Surrogate-model predictions

| Formula | Theory | Remark | Result |
|---|---|---|---|
| YP(100) deposited on PtS(112) | estimated r²SCAN+rVV10 | this method failed a lab check: work of separation | interface separation energy 1.7 J/m2 |
| NdPt2(110) deposited on Pt(111) | estimated r²SCAN+rVV10 | - | interface separation energy 3.78 J/m2 |
| I41md TaAs(001) on P63/m Nb3Se4(10-10) | estimated r²SCAN+rVV10 | - | interface separation energy 2.56 J/m2 |
| AgScSe2(10-10) deposited on NaCl(100) | estimated r²SCAN+rVV10 | - | interface separation energy 0.38 J/m2 |
| P42/mnm Ti2N(210) on Fd-3m Ge(110) | estimated r²SCAN+rVV10 | this method failed a lab check: work of separation | interface separation energy 2.94 J/m2 |
| Ni3Sn4(100) deposited on WN(10-12) | estimated r²SCAN+rVV10 | - | interface separation energy 3.44 J/m2 |
| TaB(010) deposited on SrAs(10-10) | estimated r²SCAN+rVV10 | this method failed a lab check: work of separation | interface separation energy 2.32 J/m2 |
| NiSb(10-11) deposited on Pd(100) | estimated r²SCAN+rVV10 | - | interface separation energy 3.49 J/m2 |
| R-3m Ti8C5(0001) on Im-3m Na(110) | estimated r²SCAN+rVV10 | - | interface separation energy 1.34 J/m2 |
| Pnma TiSi(001) on P-3m1 CaO2H2(0001) | estimated r²SCAN+rVV10 | this method failed a lab check: work of separation | interface separation energy 0.8 J/m2 |
| MoB(112) (α-MoB type)–CoAl(110) interface | estimated r²SCAN+rVV10 | this method has passed no lab check, and failed one on pairs that react | work of interfacial separation per unit area 3.98 J/m2 |
| Fm-3m Cu(111) on I4/mcm Fe2B(101) | estimated r²SCAN+rVV10 | - | interface separation energy 3.14 J/m2 |
| Pt2B(0001) deposited on Ag(100) | estimated r²SCAN+rVV10 | - | interface separation energy 2.91 J/m2 |
| P-6m2 MoC(10-11) on Cmcm KCuO2(110) | estimated r²SCAN+rVV10 | this method failed a lab check: work of separation | interface separation energy 2.49 J/m2 |
| Cmcm Pd3Te2(010) on Pmmn CuTe(001) | estimated r²SCAN+rVV10 | - | interface separation energy 0.71 J/m2 |
| Ir4Si5(100) deposited on V2O5(001) | estimated r²SCAN+rVV10 | this method failed a lab check: work of separation | interface separation energy 1.76 J/m2 |
| LaInO3(100) deposited on MgGeAs2(110) | estimated r²SCAN+rVV10 | - | interface separation energy 1.36 J/m2 |
| Ni3Sn4(100) deposited on GaP(110) | estimated r²SCAN+rVV10 | this method failed a lab check: work of separation | interface separation energy 2.06 J/m2 |
| VB2(10-12) deposited on VH2(111) | estimated r²SCAN+rVV10 | - | interface separation energy 3.24 J/m2 |
| SrMg(111) deposited on B13C2(0001) | estimated r²SCAN+rVV10 | - | interface separation energy 3.73 J/m2 |
| ZrSi2(021) deposited on Fe2O3(0001) | estimated r²SCAN+rVV10 | this method failed a lab check: work of separation | interface separation energy 1.77 J/m2 |
| Li(100) deposited on YTaO4(11-1) | estimated r²SCAN+rVV10 | this method failed a lab check: work of separation | interface separation energy 1.05 J/m2 |
| Ni3Sn4(20-1) deposited on AlAs(111)B | estimated r²SCAN+rVV10 | this method failed a lab check: work of separation | interface separation energy 1.55 J/m2 |
| TmIn3(110) deposited on Li2Te(110) | estimated r²SCAN+rVV10 | this method failed a lab check: work of separation | interface separation energy 0.94 J/m2 |